Surrogate-model predictions

When Sb(0001) [R3̄m] on TmMg(110) [Pm3̄m] is calculated with estimated r2SCAN+rVV10, the interfacial work of separation is 1.53 J m⁻².
We ran estimated r2SCAN+rVV10 on AcH₂(110) [Fm3̄m] on CsBr(110) [Pm3̄m] (remark: this method failed a lab check: work of separation) and found that its interfacial work of separation is 0.68 J m⁻².
When Sr₂ZnN₂(001) [I4/mmm] on SrS(100) [Fm3̄m] is calculated with estimated r2SCAN+rVV10, the interfacial work of separation is 0.47 J m⁻².
When AlInP₂(100) [P4̄m2] [zincblende (110)] on PbBrF(001) [P4/nmm] is calculated with estimated r2SCAN+rVV10, the interfacial work of separation is 0.24 J m⁻².
When Zn(0001) on N-ended MoN(11−20) (δ-MoN structure) is calculated with estimated r2SCAN+rVV10 (remark: this method has passed no lab check, and failed one on pairs that react), the interfacial work of separation is 0.8 J m⁻².
When CoAl(110) on Ni2B(112) (CuAl2 structure) is calculated with estimated r2SCAN+rVV10 (remark: this method has passed no lab check, and failed one on pairs that react), the interfacial work of separation is 3.97 J m⁻².
When CuGaSe₂(101) [I4̄2d] on CuAlO₂(011̄2) [R3̄m] is calculated with estimated r2SCAN+rVV10, the interfacial work of separation is 0.76 J m⁻².
We ran estimated r2SCAN+rVV10 on Cmcm Y3Ge4(001) on P-6m2 TaN(11-20) and found that its interfacial work of separation is 2.83 J m⁻².
When Zr(101̄0) [P6₃/mmc] on Ca₃BN₃(110) [P4/mmm] is calculated with estimated r2SCAN+rVV10 (remark: this method failed a lab check: work of separation), the interfacial work of separation is 2.13 J m⁻².
When Fm-3m Ag(111) on P63/mmc Mg(10-10) is calculated with estimated r2SCAN+rVV10, the interfacial work of separation is 1.79 J m⁻².
When Pd₁₆S₇(110) [I4̄3m] on SrCl₂(110) [Fm3̄m] is calculated with estimated r2SCAN+rVV10 (remark: this method failed a lab check: work of separation), the interfacial work of separation is 0.85 J m⁻².
We ran estimated r2SCAN+rVV10 on a film of Sr(001) on Al-terminated LiAlO₂(101) (remark: this method failed a lab check: a work of adhesion's change between two substrates) and found that its interfacial work of separation is 1.63 J m⁻².
We ran estimated r2SCAN+rVV10 on a film of Cu₃Au(111) on Al-terminated AlB₂(0001) (remark: this method has passed no lab check, and failed one on pairs that react) and found that its interfacial work of separation is 3.09 J m⁻².
We ran estimated r2SCAN+rVV10 on CuAu(101) [P4/mmm] on MnIr(110) [P4/mmm] and found that its interfacial work of separation is 3.34 J m⁻².
When CuSe₂(101) [Pnnm] on Pd₁₃Te₃(100) [Fd3̄m] is calculated with estimated r2SCAN+rVV10, the interfacial work of separation is 1.86 J m⁻².
We ran estimated r2SCAN+rVV10 on Ni₂Si(001) [Pnma] on ZrTe₃(001) [P2₁/m] and found that its interfacial work of separation is 1.32 J m⁻².
When Fm-3m Co2FeAl(111) on P6/mmm YSi2(11-20) is calculated with estimated r2SCAN+rVV10, the interfacial work of separation is 4.1 J m⁻².
We ran estimated r2SCAN+rVV10 on Pm-3m Ni3Si(110) on C2/m CoGe(110) and found that its interfacial work of separation is 3.83 J m⁻².
When P63/mmc Nb2AlC(0001) on I41/amd CaCrO4(110) is calculated with estimated r2SCAN+rVV10 (remark: this method failed a lab check: work of separation), the interfacial work of separation is 3.04 J m⁻².
When I4/mmm TiGa3(101) on Fd-3m Bi2Ir2O7(111) is calculated with estimated r2SCAN+rVV10, the interfacial work of separation is 2.91 J m⁻².
We ran estimated r2SCAN+rVV10 on Co₂AlSi₂(0001) [P3̄m1] on PtIn₂(111) [Fm3̄m] and found that its interfacial work of separation is 1.72 J m⁻².
We ran estimated r2SCAN+rVV10 on GaSb(100) [F4̄3m] on Bi₂OS₂(001) [P4/nmm] and found that its interfacial work of separation is 0.34 J m⁻².
When Nb(111) [Im3̄m] on Nd₂O₂S(0001) [P3̄m1] is calculated with estimated r2SCAN+rVV10 (remark: this method failed a lab check: work of separation), the interfacial work of separation is 1.91 J m⁻².
When In₄Te₃(010) [Pnnm] on ZrS₃(001) [P2₁/m] is calculated with estimated r2SCAN+rVV10, the interfacial work of separation is 0.21 J m⁻².